Q: What does ML-r²SCAN+rVV10 with HSE06 band edges give for Fm-3m GeTe(100) on a P6_3/mmc WS2(0001) substrate?
A: The VBO (GeTe relative to WS2) is 0.98 eV.

Task: estimate the ML-r²SCAN and r²SCAN+rVV10 result for Ba4OSb2 in I-42d.
Answer: ε_inf 7.98

Task: estimate the ML-r2SCAN meta-GGA result for the v_{Ca}^0 defect in CaGa4In in P6/mmm (Ca-rich).
Answer: formation energy 2.49 eV

Q: What does ML-r2SCAN meta-GGA give for the (010) surface of Yb4SrAs4 in Cmce?
A: The specific surface energy is 0.76 J/m2.

Task: estimate the ML-r2SCAN meta-GGA result for In3La2Pd2ScSn in Amm2.
Answer: estimated E_gap 0.00 eV

Q: What does ML-r²SCAN+rVV10 with HSE06 band edges give for Si3N4(10−10) (β-silicon nitride structure) with a Pt3Sn(111) overlayer?
A: The Schottky barrier to the conduction band is 4.08 eV.

Q: What does ML-r²SCAN with HSE06 band edges give for the v_{Pd} defect in As2PdSr3 in Pnma (under the most favorable growth conditions for the defect) (remark: further charges may be stable)?
A: The defect formation energy with EF halfway between the VBM and CBM is 0.22 eV.

Task: estimate the ML-r2SCAN meta-GGA result for Ge3HfSr3Th in F-43m.
Answer: formation energy from the elements -0.53 eV per atom

Task: estimate the ML-r²SCAN+rVV10 with HSE06 band edges result for I4/mcm Ta5Si3(101)/P-3m1 Nd2O3(0001), coincidence cell 2 (remark: this method failed a lab check; 4f levels left out).
Answer: Schottky barrier to the conduction band 1.50 eV

Task: estimate the ML-HSE06 hybrid DFT result for CoGdO6Se in P-31c.
Answer: estimated E_gap 4.37 eV

Q: What does ML-r²SCAN, averaged at 300 K, over all directions give for LiMgBeAlGe3S10 in P-1?
A: The ⟨mh*⟩ is 2.27 m_0.

Q: What does ML-r2SCAN meta-GGA give for AlBi25O39 in P1?
A: The estimated E_gap is 2.66 eV.

Task: estimate the ML-r²SCAN with hybrid band edges result for the Hf0.8Tb0.2O1.63N0.18/4H-SiC interface (remark: a learned potential made the glass; this method failed a lab check; 4f levels left out).
Answer: CBO (Hf0.8Tb0.2O1.63N0.18 relative to 4H-SiC) 0.52 eV

Q: What does ML-r2SCAN meta-GGA give for Er2Si7Ni5Sb4Pt3Au2 in Cmmm?
A: The formation energy from the elements is -0.58 eV per atom.

Q: What does ML-HSE06 + spin-orbit coupling give for In0.8125Ga0.1875As0.4375P0.5625/In0.4375Al0.375Ga0.1875As on InP(110) (remark: this method failed a lab check)?
A: The CBO (In0.4375Al0.375Ga0.1875As relative to In0.8125Ga0.1875As0.4375P0.5625) is 0.22 eV.

Q: What does ML-r2SCAN meta-GGA give for the Ag–Ca antisite pair in Ag2CaO12V4 in P4/nbm (charge: 0)?
A: The ΔE for site exchange of a nearby atom pair is 0.88 eV.

Q: What does ML-HSE06 hybrid DFT give for the Bi_{i} defect in Bi2Ca2Zn in Cmc2_1 (remark: further charges may be stable)?
A: The (+1/0) CTL above the VBM is 0.14 eV.

Q: What does ML-r2SCAN meta-GGA give for B20Fe75Si5 glass (remark: a learned potential made the glass; the modulus is about 15% above a fully relaxed glass's)?
A: The Young's modulus (Y) is 178 GPa.

Task: estimate the ML-r2SCAN meta-GGA result for Mg4PdRh in P4/nbm.
Answer: formation energy from the elements -0.46 eV per atom

Q: What does ML-r2SCAN meta-GGA give for Lu4O9Sr3 in P2/m (remark: without LO-TO splitting)?
A: The highest-frequency Γ mode without LO–TO splitting is 662 1/cm.

Task: estimate the ML-HSE06 with spin-orbit coupling where it matters, over all directions result for CaGa12O19 in P6_3/mmc.
Answer: electron effective mass 0.29 m_0

Task: estimate the ML-RPBE result for the (100) surface of In3SnBi4 in P-43m.
Answer: specific surface energy 0.14 J/m2

Q: What does ML-r²SCAN+U give for Sr3Cu4Tc2O9 in Cmme?
A: The formation energy from the elements is -1.83 eV per atom.

Q: What does ML-r2SCAN meta-GGA give for Rb2Ca(SO4)2·2H2O in P-1?
A: The electron effective mass is 0.52 m_0.